# Machine-learning estimates for real and hypothetical materials (not first-principles results)

1. Ca4HfPt5 [P4/mmm]: ML-r2SCAN rms Fermi velocity 6.67 ×10⁵ m/s
2. CaB2Zr [P42/mbc]: ML-r2SCAN rms Fermi velocity 3.37 ×10⁵ m/s
3. Zr4RhCu3 [P2/m]: ML-r2SCAN rms Fermi velocity 2.75 ×10⁵ m/s
4. Y4AgIn3 [Immm]: ML-r2SCAN rms Fermi velocity 3.35 ×10⁵ m/s
5. BaPdAl3 [I4mm]: ML-r2SCAN rms Fermi velocity 6.42 ×10⁵ m/s
6. Zr2Pd3Pt4 [C2/m]: ML-r2SCAN rms Fermi velocity 3.85 ×10⁵ m/s
7. Ac2Sc4WS6 [P321]: ML-r2SCAN rms Fermi velocity 2.64 ×10⁵ m/s
8. Sr2SiAs [Cmcm]: ML-r²SCAN+rVV10 rms Fermi velocity 4.45 ×10⁵ m/s
9. Ta2NbAlB8 [P6/mmm]: ML-r2SCAN rms Fermi velocity 7.06 ×10⁵ m/s
10. BaScAu2 [P4/mmm]: ML-r2SCAN rms Fermi velocity 4.94 ×10⁵ m/s
11. Nb3Se3Te [P63/m]: ML-r2SCAN rms Fermi velocity 2.17 ×10⁵ m/s
12. Sc2Ru2CP2 [C2/m]: ML-r2SCAN rms Fermi velocity 3.63 ×10⁵ m/s
13. Hf4Ga3Si [Pmm2]: ML-r2SCAN rms Fermi velocity 4.98 ×10⁵ m/s
14. Cr4TiSe8 [P-3m1]: ML-r2SCAN rms Fermi velocity 2.10 ×10⁵ m/s
15. Sr2Ga9Si16 [Immm]: ML-r2SCAN rms Fermi velocity 4.65 ×10⁵ m/s
16. FeZr3Li12 [P4/mmm]: ML-r2SCAN rms Fermi velocity 2.93 ×10⁵ m/s
17. Sr4IrIn3 [P4/mmm]: ML-r2SCAN rms Fermi velocity 6.72 ×10⁵ m/s
18. Sr5PdSc2 [Pbam]: ML-r2SCAN rms Fermi velocity 2.19 ×10⁵ m/s
19. SrZnGaNi [Pmn21]: ML-r2SCAN rms Fermi velocity 5.52 ×10⁵ m/s
20. Hf6AgZn5 [Cmmm]: ML-r2SCAN rms Fermi velocity 3.09 ×10⁵ m/s
21. Y5Bi7Sb4O8 [Cm]: ML-r²SCAN+rVV10 rms Fermi velocity 6.97 ×10⁵ m/s
22. Y2AgGa4Sn3 [P-4m2]: ML-r2SCAN rms Fermi velocity 6.97 ×10⁵ m/s
23. Er4Ga3Rh [I41/acd]: ML-r2SCAN rms Fermi velocity 3.71 ×10⁵ m/s
24. Ca6Mg6GaCoAg [P2/c]: ML-r2SCAN rms Fermi velocity 3.91 ×10⁵ m/s
25. Mg5Rh2In [Pbam]: ML-r2SCAN rms Fermi velocity 5.34 ×10⁵ m/s
26. Sc2WPt9 [P4/mmm]: ML-r2SCAN rms Fermi velocity 3.26 ×10⁵ m/s
27. Ga3Co12Ni6Ir10Pt5 [Pmmm]: ML-r2SCAN rms Fermi velocity 3.02 ×10⁵ m/s
28. Y6Ta4Ti2Mn5Ru5 [Cmmm]: ML-r2SCAN rms Fermi velocity 2.44 ×10⁵ m/s
29. kappa-Hf9W4S: ML-r2SCAN rms Fermi velocity 1.87 ×10⁵ m/s
30. BaCuGaP2 [I-4m2]: ML-r2SCAN rms Fermi velocity 3.63 ×10⁵ m/s
31. Co2Pd9Rh [P4/mmm]: ML-r2SCAN rms Fermi velocity 3.81 ×10⁵ m/s
32. Sr3CuAg [C2/m]: ML-r2SCAN rms Fermi velocity 3.67 ×10⁵ m/s